Crystal, Space group, Functional, Fröhlich polaron constant α of conduction electrons
trigonal MgAg₂S₂, No. 164, ML-r²SCAN+rVV10 and r²SCAN, 0.81
orthorhombic HgH₁₀C₇N₄O₇, No. 33, ML-r2SCAN, 8.3
rhombohedral Mg₂ZnHgS₄, No. 161, ML-r²SCAN+rVV10 and r²SCAN, 0.81
CdSc2O4, Fd-3m, ML-r2SCAN, 1.57
Hf15TiO9N15, R3, ML-r2SCAN, 2.12
orthorhombic RbScF₄, No. 36, ML-r2SCAN, 13.6
triclinic Ba₄Mg₆Pd₃F₃₂, No. 1, ML-r2SCAN, 16.3
Sr2SnO4, Ama2, ML-r²SCAN+rVV10 and r²SCAN, 2.37
orthorhombic Ra₂PbO₄, No. 55, ML-r2SCAN, 1.73
cubic CaLu₂O₄, No. 227, ML-r2SCAN, 1.86
monoclinic CsLi₃Si₄O₁₀, No. 12, ML-r2SCAN, 3.26
Ba4ScNbO8, Cmmm, ML-r2SCAN, 2.80
monoclinic BiGaF₆, No. 8, ML-r2SCAN, 5.0
tetragonal Ca₃Ga₂O₆, No. 139, ML-r2SCAN, 2.40
monoclinic Ba₄TaSn₆Bi₃O₂₄, No. 11, ML-r2SCAN, 2.60
ZrBe7Mo3N10, P63/mmc, ML-r2SCAN, 0.78